Estimated by a model fitted to DFT

CoSn(0001) (P6/mmm) grown on BaPd(010) (Cmcm) by surrogate r2SCAN+rVV10 -> separation work 1.71 J/m^2
Nb₂C(100) (Pnma) grown on Cu₁₅Si₄(100) (I4̄3d) by surrogate r2SCAN+rVV10 -> separation work 3.68 J/m^2
Fm-3m DyH2(111) on Pnma Nb2C(201) by surrogate r2SCAN+rVV10 -> separation work 2.5 J/m^2
Ti-terminated Ti₂AlN(0001) covered by Li(110) by surrogate r2SCAN+rVV10 (remark: this method has passed no lab check, and failed one on pairs that react) -> ideal work of separation (W_sep) 2.3 J/m^2
V₆Si₅(010) (Ibam) grown on KLaO₂(101̄4) (R3̄m) by surrogate r2SCAN+rVV10 (remark: this method failed a lab check: work of separation) -> separation work 1.11 J/m^2
Mo₅Ge₃(100) (I4/mcm) grown on NbP(103) (I4₁md) by surrogate r2SCAN+rVV10 -> separation work 2.28 J/m^2
Be(0001) (P6₃/mmc) grown on LaGa₂(101̄1) (P6/mmm) by surrogate r2SCAN+rVV10 -> separation work 2.18 J/m^2
I4/mcm Hf2Si(001) on Pm-3m ScPd3(100) by surrogate r2SCAN+rVV10 -> separation work 4.85 J/m^2